Y3ScSn2Sb6 [P6_3mc, hexagonal] / ML-r²SCAN+rVV10 / formation energy -0.82 eV/atom
MnGeTe3 [C2/m] / ML-r2SCAN / formation energy -0.22 eV/atom
GaTiO3F [P4/m, tetragonal] / ML-r2SCAN / formation energy -2.85 eV/atom
Sr2Mg42V7Ga8 [Fm-3m, cubic] / ML-r²SCAN+rVV10 / formation energy -0.05 eV/atom